{"formula": "ScAl3(BO3)4", "sg": "I4/mmm", "xc": "ML-DFT-HSE06", "predicted band gap [eV]": 6.35}
{"formula": "AuLaPt(311) surface", "sg": "Pmma", "xc": "ML-RPBE", "adsorption energy of O by RPBE [eV]": -0.79}
{"formula": "F₆Fr₂KRu", "sg": "Fm-3m", "case": "potassium vacancy (V(K)), in the growth regime where the defect forms most readily", "xc": "ML-r2SCAN with HSE06 band edges", "remark": "further charges may be stable", "formation energy with Fermi level in mid gap [eV]": -0.26}
{"formula": "Br₂Cl₄Cs₃Rb₃", "sg": "C222₁", "xc": "ML-DFT-HSE06", "predicted band gap [eV]": 5.78}
{"formula": "In₂KS₃", "sg": "Cmcm", "xc": "ML-DFT-r2SCAN", "formation energy [eV/atom]": -0.94}
{"formula": "LiSc₃Te₄", "sg": "I4/mmm", "xc": "ML-DFT-r2SCAN", "predicted band gap [eV]": 0.00}
{"formula": "Ga₂NbNi₃Sr₉Zn₇", "sg": "P1", "xc": "ML-DFT-PBEsol", "bulk modulus [GPa]": 34.9}
{"formula": "Co₄Ga₃ScSm₂", "sg": "P-4m2", "xc": "ML-DFT-r2SCAN", "shear modulus [GPa]": 37.3}
{"formula": "HgSb4Se7", "sg": "P-3m1", "case": "at 300 K", "xc": "ML-r2SCAN+rVV10", "isotopically pure lattice thermal conductivity [W/(m K)]": 1.01}
{"formula": "Mg4MnH2F7", "sg": "P-1", "case": "(01-1) surface, from the bulk band edges", "xc": "ML-DFT-r2SCAN", "ionization energy [eV]": 4.57}
{"formula": "cubic Sr₃BiN (110)/hexagonal LiO (11-20) junction", "xc": "ML-r2SCAN+rVV10 with HSE06 band edges", "valence offset (film less substrate) [eV]": 3.20}
{"formula": "CaO₇P₂Pd", "sg": "Imma", "case": "nickel dopant on a calcium site (Ni(Ca)), in the growth regime where the defect forms most readily", "xc": "ML-r2SCAN with HSE06 band edges", "remark": "further charges may be stable", "formation energy with Fermi level in mid gap [eV]": 0.76}